# ML estimates for known or invented materials (not first-principles results)

We ran ML-DFT-r2SCAN on neutral Va_Se in Cu6ZnSe8 in Fm-3m, No. 225 (Se-rich limit) and found that its unrelaxed E_form is 1.56 eV.